Y11Zn2Ni9Au in Cmcm by ML-r2SCAN => imaginary part of the interband dielectric function at 2 eV 13.4
orthorhombic CaZnF<sub>4</sub> in Pnc2, no. 30 by ML-r2SCAN => maximum effective transverse piezoelectric coefficient e<sub>31</sub>,f 0.42 C m⁻²
hexagonal BaTaCr<sub>2</sub>Se<sub>5</sub> in P6<sub>3</sub>/mmc, no. 194 by ML-r²SCAN+rVV10 => modulus of the electron spin polarization P(E<sub>F</sub>) 10.6 %
tetragonal LaMg<sub>2</sub>AlIr<sub>3</sub>Rh in I4/m, no. 87 by ML-r2SCAN => unscreened free-carrier plasma energy ħω_p 3.52 eV
monoclinic HgZrTe<sub>3</sub> in P2<sub>1</sub>/m, no. 11 by ML-r²SCAN+rVV10 => vib. free energy (100 K) 8.7 meV/atom
Fe2PdAl3 in P4mm by ML-r2SCAN => largest phonon band gap 13 cm-1
orthorhombic SrMg<sub>2</sub>Se<sub>3</sub> in Immm, no. 71 by ML-r²SCAN+rVV10 shifted to the HSE06 gap => E<sub>onset</sub> (direct absorption, α = 10/μm) 3.96 eV
tetragonal ordered Mg<sub>0.5</sub>Zn<sub>0.5</sub>Ni in I4/mmm, no. 139 by ML-r2SCAN => colour parameter L* 79.8
monoclinic NiPSe in P2<sub>1</sub>/c, no. 14 by ML-r2SCAN => C11 167 GPa
tetragonal SrLi<sub>12</sub>CuO<sub>8</sub> in P4<sub>2</sub>/nmc, no. 137 by ML-r²SCAN+U shifted to the HSE06 gap => n<sub>o</sub>(589 nm) 1.73
orthorhombic SrIn in Cmcm, no. 63 by ML-r²SCAN+rVV10 => atomisation energy per atom 2.85 eV atom⁻¹
monoclinic ScV<sub>3</sub>Zn<sub>2</sub>CdO<sub>11</sub> in C2/c, no. 15 by ML-r²SCAN shifted to the HSE06 gap => RI at 589 nm 2.26